Surrogate-model predictions

ML-predicted HSE06 run on monoclinic HfO2, V_Hf vacancy beside the hafnium vacancy finished: pair binding energy (v_Hf(-2) + v_Hf(-1) → v_Hf–v_Hf(-3)) = 1.54 eV
surrogate HSE06 run on 2H-WSe2, Si_W-Li_i pair finished: binding energy (positive if they attract) (Si_W(0) + Li_i(+1) → Si_W–Li_i(+1)) = 0.09 eV
ML-predicted HSE06 run on ZnTe (F-43m), Sb on Zn's site next to interstitial K finished: pair binding energy for a Fermi level at the conduction band's bottom = 0.6 eV
estimated HSE06 run on beta-Ga2O3 (C2/m), Se_O substitutional defect in the first coordination shell of one S atom in place of a host O atom finished: binding energy (positive if they attract) (S_O(+2) + Se_O(0) → S_O–Se_O(+2)) = 0.79 eV